# A fitted model's guesses for possibly hypothetical materials

We ran ML-r²SCAN+rVV10 with HSE06 band edges on the chromia(0001)/gallium arsenide (110) interface, fit 3 and found that its valence band lineup (Cr2O3 measured from GaAs) is -1.83 eV. We ran ML-r²SCAN+rVV10 with HSE06 band edges on Pnma YScO3(100) on Pnma SrSnO3(001) and found that its valence band lineup (YScO3 measured from SrSnO3) is 0.24 eV. When the lanthanum copper oxyselenide (100)/barium stannate (110) interface is calculated with ML-r²SCAN+rVV10 with HSE06 band edges, the valence band lineup (LaCuOSe measured from BaSnO3) is 2.68 eV. When the magnesium fluoride (100)/rhombohedral lanthanum aluminate (10-11) interface, fit 2 is calculated with ML-r²SCAN+rVV10 with HSE06 band edges, the valence band lineup (MgF2 measured from LaAlO3) is -3.18 eV. When I4/mmm Ba2ZrO4(001) on Pnma GeSe(001) is calculated with ML-r²SCAN+rVV10 with HSE06 band edges, the valence band lineup (Ba2ZrO4 measured from GeSe) is -2.07 eV. When Imma SiB3(110) on Fm-3m ThO2(110) is calculated with ML-r²SCAN+rVV10 with HSE06 band edges, the valence band lineup (SiB3 measured from ThO2) is 3.13 eV. We ran ML-r²SCAN+rVV10 with HSE06 band edges on the calcium iodide (0001)/barium orthovanadate (0001) interface, fit 2 and found that its valence band lineup (CaI2 measured from Ba3V2O8) is -1.27 eV. We ran ML-r²SCAN+rVV10 with HSE06 band edges on the xenon difluoride (110)/InGaN2(010) [wurtzite (10-10)] interface and found that its valence band lineup (XeF2 measured from InGaN2) is -1.22 eV. We ran ML-r²SCAN+rVV10 with HSE06 band edges on the hexagonal cadmium sulfide (10-10)/copper indium sulfide (101) interface and found that its valence band lineup (CdS measured from CuInS2) is -0.91 eV. We ran ML-r²SCAN+rVV10 with HSE06 band edges on the sodium chloride (100)/lead zirconate (001) interface and found that its valence band lineup (NaCl measured from PbZrO3) is -1.12 eV. When the magnesium telluride (10-10)/ScAlN2(100) [wurtzite (11-20)] interface is calculated with ML-r²SCAN+rVV10 with HSE06 band edges, the valence band lineup (MgTe measured from ScAlN2) is 0.62 eV. When the boron arsenide (110)/lanthanum zirconate (110) interface is calculated with ML-r²SCAN+rVV10 with HSE06 band edges, the valence band lineup (BAs measured from La2Zr2O7) is 3.01 eV. When the aluminum fluoride (10-11)/6H silicon carbide (0001)A interface, fit 2 is calculated with ML-r²SCAN+rVV10 with HSE06 band edges, the valence band lineup (AlF3 measured from SiC) is -5.78 eV. We ran ML-r²SCAN+rVV10 with HSE06 band edges on the silver bromide (100)/BST50(100) [perovskite (110)] interface and found that its valence band lineup (AgBr measured from BaSrTi2O6) is 1.14 eV. When the magnesium germanide (111)/Ca2ZnN2(001) interface is calculated with ML-r²SCAN+rVV10 with HSE06 band edges, the valence band lineup (Mg2Ge measured from Ca2ZnN2) is 1.00 eV. We ran ML-r²SCAN+rVV10 with HSE06 band edges on the tin selenide (100) [Pnma]/barium stannate (100) interface and found that its valence band lineup (SnSe measured from BaSnO3) is 2.45 eV. When the rhombohedral alumina(0001)/silicon(100) interface, fit 3 is calculated with ML-r²SCAN+rVV10 with HSE06 band edges, the valence band lineup (Al2O3 measured from Si) is -4.07 eV. When Fm-3m CaF2(110) on Pmn21 AgCd2GaS4(100) is calculated with ML-r²SCAN+rVV10 with HSE06 band edges, the valence band lineup (CaF2 measured from AgCd2GaS4) is -3.77 eV. When the potassium lanthanum sulfide (10-14)/tellurium(10-10) interface is calculated with ML-r²SCAN+rVV10 with HSE06 band edges, the valence band lineup (KLaS2 measured from Te) is -1.37 eV. We ran ML-r²SCAN+rVV10 with HSE06 band edges on the silicon(100)/dicalcium germanide (001) interface and found that its valence band lineup (Si measured from Ca2Ge) is -0.46 eV. We ran ML-r²SCAN+rVV10 with HSE06 band edges on the lanthanum oxysulfide (01-11)/monoclinic gallium oxide (100) interface and found that its valence band lineup (La2O2S measured from Ga2O3) is 1.56 eV. We ran ML-r²SCAN+rVV10 with HSE06 band edges on the zinc fluoride (110)/yttrium oxyfluoride (0001) interface and found that its valence band lineup (ZnF2 measured from YOF) is -1.94 eV. When the lanthanum indate (100)/tin diselenide (0001) interface is calculated with ML-r²SCAN+rVV10 with HSE06 band edges, the valence band lineup (LaInO3 measured from SnSe2) is -0.45 eV. We ran ML-r²SCAN+rVV10 with HSE06 band edges on I4/mmm Ba4Sb2O(001) on C2/m Ga2O3(100) and found that its valence band lineup (Ba4Sb2O measured from Ga2O3) is 3.86 eV.